{"formula": "Zn(0001)/ML ZrSe2 contact", "xc": "ML-r²SCAN+rVV10 with HSE06 band edges", "remark": "this method failed a lab check", "Schottky barrier height for electrons [eV]": 0.25}
{"formula": "HfPbO3(3 1 1) surface", "sg": "Amm2", "xc": "ML-r²SCAN", "O adsorption energy (r2SCAN) [eV]": 1.55}
{"formula": "cubic BAs(110) grown on hexagonal WS2(0001), lattice match 2", "xc": "ML-r²SCAN+rVV10 with HSE06 band edges", "barrier height for holes going from BAs to WS2 [eV]": 0.00}
{"formula": "amorphous Zr89Zn11 oxide", "xc": "ML-r²SCAN+rVV10", "remark": "a learned potential made the glass", "per-atom formation energy [eV/atom]": -3.51}